Formula, Space group, Functional, Remark, Minimum lattice contribution to the thermal conductivity [W/mK]
CaZnBe2(BO3)2F2, P-3, ML-r2SCAN, -, 2.1
Y2MgRu, P6/mmm, ML-r2SCAN, "probably metallic, and in good metals electrons carry most of the heat", 0.56
ScNb3Ag5GeAu2, Fm-3m, ML-r2SCAN, "probably metallic, and in good metals electrons carry most of the heat", 0.66
Ti4V(BO4)6, R-3, ML-r2SCAN+U, -, 1.7
TiVIr, P4/nmm, ML-r2SCAN, "probably metallic, and in good metals electrons carry most of the heat", 1.1
Ba3Ca2Sn7, C2/m, ML-r2SCAN, "probably metallic, and in good metals electrons carry most of the heat", 0.39
Zr2TiTe6, C2/m, ML-r2SCAN+rVV10, "probably metallic, and in good metals electrons carry most of the heat", 0.37
Y3Mg2Au4, Cc, ML-r2SCAN, "probably metallic, and in good metals electrons carry most of the heat", 0.48
La6PdAl2, R-3m, ML-r2SCAN, "probably metallic, and in good metals electrons carry most of the heat", 0.38
Sc9AlTe3As6, I-43m, ML-r2SCAN+rVV10, "probably metallic, and in good metals electrons carry most of the heat", 0.82
Ti6MoHf5, P2/m, ML-r2SCAN, "probably metallic, and in good metals electrons carry most of the heat", 0.67
Li6CrF8, I4/mmm, ML-r2SCAN+U, -, 1.6